Estimated by a model fitted to DFT

Calculations on vacancy-mediated nitrogen diffusion on the oxygen sublattice in zircon-type HfSiO4 (q=0) with ML-estimated r2SCAN meta-GGA yield a migration barrier of 3.22 eV.
Calculations on Hf_i migration in zinc-blende GaP (q=+2) with surrogate HSE06 hybrid DFT yield a migration barrier of 1.65 eV.
With surrogate r2SCAN meta-GGA, we obtain for vacancy-mediated zinc diffusion on the silicon sublattice in diamond-cubic Si (q=-2) a migration barrier of 1.39 eV.
With ML-estimated r2SCAN meta-GGA, we obtain for Mo_i migration in bixbyite Sc2O3 (q=+3) a migration barrier of 2.09 eV.
With ML-predicted r2SCAN meta-GGA, we obtain for Hf_i migration in zircon-type ZrSiO4 (q=+4) a migration barrier of 1.04 eV.
Calculations on Re migration by the interstitial mechanism in TiO2 [P42/mnm] (rutile, charge +4) with ML-estimated HSE06 hybrid DFT yield a migration barrier of 2.1 eV.
Calculations on Pt migration by the interstitial mechanism in ZnSe [F-43m] (zinc-blende, charge 0) with ML-predicted r2SCAN meta-GGA yield a migration barrier of 0.72 eV.
With ML-estimated r2SCAN meta-GGA, we obtain for Co_i migration in rock-salt MgO (q=+2) a migration barrier of 0.67 eV.
With ML-predicted r2SCAN meta-GGA, we obtain for Ga_i migration in zinc-blende ZnTe (q=+3) a migration barrier of 1.15 eV.
With surrogate r2SCAN meta-GGA, we obtain for Nb migration by the interstitial mechanism in BN [F-43m] (zinc-blende, charge +3) a migration barrier of 2.77 eV.
Calculations on Mn_i migration in 3C-SiC (q=+3) with surrogate r2SCAN meta-GGA yield a migration barrier of 3.23 eV.
With estimated r2SCAN meta-GGA, we obtain for Ti_i migration in ordered zinc-blende InGaAs2 (q=+3) a migration barrier of 1.26 eV.
Calculations on C migration by the interstitial mechanism in GeO2 [P42/mnm] (rutile, charge -2) with surrogate HSE06 hybrid DFT yield a migration barrier of 1.79 eV.
With ML-estimated r2SCAN meta-GGA, we obtain for As_i migration in ordered ferroelectric HfZrO4 (q=+1) a migration barrier of 1.27 eV.
Calculations on vacancy-mediated nitrogen diffusion on the oxygen sublattice in polar orthorhombic HfO2 (q=-1) with ML-estimated r2SCAN meta-GGA yield a migration barrier of 2.83 eV.
Calculations on Mo migration by the interstitial mechanism in SnO2 [P42/mnm] (rutile, charge +4) with surrogate r2SCAN meta-GGA yield a migration barrier of 1.4 eV.
Calculations on Ga migration by the vacancy mechanism in CoSi2 [Fm-3m] (fluorite-type, on Si's site, paired with a vacancy of Si) with surrogate r2SCAN meta-GGA yield a migration barrier of 1.94 eV.
With ML-estimated HSE06 hybrid DFT, we obtain for Cr_i migration in bixbyite In2O3 (q=+1) a migration barrier of 0.79 eV.
With ML-predicted r2SCAN meta-GGA, we obtain for vacancy-mediated zinc diffusion on the zirconium sublattice in tetragonal ZrO2 (q=-6) a migration barrier of 2.55 eV.
Calculations on vacancy-mediated aluminum diffusion on the nitrogen sublattice in rock-salt ZrN with ML-estimated r2SCAN meta-GGA yield a migration barrier of 4.24 eV.
Calculations on vacancy-mediated gallium diffusion on the oxygen sublattice in bixbyite Y2O3 (q=-1) with ML-predicted r2SCAN meta-GGA yield a migration barrier of 2.43 eV.
Calculations on Ru migration by the interstitial mechanism in Ge [Fd-3m] (diamond-cubic, charge +3) with ML-estimated r2SCAN meta-GGA yield a migration barrier of 0.96 eV.
Calculations on Be_i migration in cuprite Cu2O (q=+2) with ML-r2SCAN meta-GGA yield a migration barrier of 0.59 eV.
With ML-HSE06 hybrid DFT, we obtain for C_i migration in wurtzite AlN (q=0) a migration barrier of 1.72 eV.
With ML-estimated HSE06 hybrid DFT, we obtain for Br_i migration in wurtzite GaN (q=+3) a migration barrier of 1.49 eV.
Calculations on Sb migration by the interstitial mechanism in C [Fd-3m] (diamond-cubic, charge +1) with ML-r2SCAN meta-GGA yield a migration barrier of 4.91 eV.
Calculations on vacancy-mediated tungsten diffusion on the yttrium sublattice in rhombohedral YOF (q=0) with estimated r2SCAN meta-GGA yield a migration barrier of 3.4 eV.
Calculations on I migration by the interstitial mechanism in WSe2 [P63/mmc] (bulk 2H, charge +1) with surrogate r2SCAN meta-GGA yield a migration barrier of 1.06 eV.
With ML-r2SCAN meta-GGA, we obtain for vacancy-mediated indium diffusion on the tantalum sublattice in rock-salt TaC a migration barrier of 5.15 eV.
With ML-estimated r2SCAN meta-GGA, we obtain for Pd migration by the interstitial mechanism in Y3Al5O12 [Ia-3d] (garnet, charge +1) a migration barrier of 0.55 eV.
Calculations on vanadium migration by the interstitial mechanism in ZnS [F-43m] (zinc-blende, charge +1) with estimated r2SCAN meta-GGA yield a migration barrier of 1.06 eV.
Calculations on vacancy-mediated oxygen diffusion on the platinum sublattice in fcc Pt with ML-predicted r2SCAN meta-GGA yield a migration barrier of 0.66 eV.